Estimates, from a fitted model

ML-estimated bandgap [eV]
Ag2SrGeTe4 | 0.83
Cs2CdSn2.7Si0.3Se8 | 2.05
KZnHg3B3S9 | 2.57
Ca2.08Gd1.92Bi3 | 0.19
Sm2Pb3S6 | 1.28
C0.97N0.03 | 2.63
CsSn0.17Pb0.83I3 | 1.55
Si3Sb4 | 0.68